Rough figures, taken from calculations and perturbed at random

approximate HSE06 gives a nearest-neighbor pair of Mg at an In site and Ge replacing an In atom in bixbyite In2O3 a pair binding energy for a Fermi level at the conduction band's bottom of 0.21 eV.